A fitted model's guesses for real and hypothetical materials (not calculations).

Within ML-r2SCAN, VMoRu2 [No. 123] is found to have a smallest principal Drude plasma energy ħω_p of 4.34 eV. Within ML-r2SCAN, NiCd2 [Cmmm] is found to have a smallest principal Drude plasma energy ħω_p of 5.12 eV. Ca6Cu2Ru [No. 71] was studied in ML-r2SCAN, where its smallest principal Drude plasma energy ħω_p equals 2.14 eV. Within ML-r2SCAN, Sc2Pt3AuGa4 [No. 115] is found to have a smallest principal Drude plasma energy ħω_p of 3.35 eV. Cr4RhNb [No. 123] was studied in ML-r2SCAN, where its smallest principal Drude plasma energy ħω_p equals 2.08 eV. Zr9Si2Ge4 [No. 12] was studied in ML-r2SCAN, where its smallest principal Drude plasma energy ħω_p equals 1.90 eV. Within ML-r2SCAN, LaNiZn2 [Cmcm] is found to have a smallest principal Drude plasma energy ħω_p of 3.01 eV. Ca2PdAl12 [P4/nbm] was studied in ML-r2SCAN, where its smallest principal Drude plasma energy ħω_p equals 2.76 eV.